Estimates, from a fitted model

Columns: ML-estimated elastic constant C44 [GPa]; ML-estimated melting point T_m [K]
intermetallic MnNi$_7$: 128 1684
YbNi2Co2C: 58 1387
Ce$_2$SF$_4$: 39.2 1773
CrGaCu2: 90 1158
Nb0.96Ta0.04C0.964: 187 3685
RbYbF4: 23.7 1315
Yb$_6$SiO$_{11}$: 70 2405
PdF (palladium fluoride): 28.0 1015
intermetallic Sm$_{0.02}$Eu$_{0.98}$Mo$_2$: 40.6 1675
Fe3As5Rh2O20: 49.0 1239
Li$_3$B$_3$N$_4$: 21.3 1276
Fe1.2Pt1.8Se4: 30.6 1137
TaSb (tantalum antimonide): 88 2035
GaVO4: 50 1305
Mg$_{1.98}$Cd$_{0.02}$Ge (magnesium cadmium germanide): 46.2 1338
intermetallic Tb$_2$Hf$_{17}$: 49.0 2137
RbNaSO$_4$: 18.2 1034
Tl0.972Rh0.028: 8.5 520
ZrFe$_2$Cl$_8$ (zirconium iron chloride): 7.5 727
Mg$_{0.38}$Fe$_{0.62}$O (magnesium iron oxide): 81 1851
intermetallic Sc$_4$Pt$_3$: 43.4 1861
intermetallic TaNbMo: 54 2570
S$_{0.5}$O$_{0.5}$F$_6$: 2.10 128
O$_3$S$_{20}$: 6.6 355
Cs$_2$SBr$_6$ (Fm$\bar{3}$m, cubic): 8.6 819
lithium chlorate: 13.4 498
Cd1 Cl6 Hf1: 8.0 828
intermetallic YbHg$_3$: 27.2 920
Nb0.96Re0.04: 23.7 2580
KLiSeO$_4$: 16.4 902
Cs$_2$LiBiBr$_6$ (cesium lithium bismuth bromide): 8.4 833
Re$_2$Ag$_5$BrCl$_{12}$: 7.6 651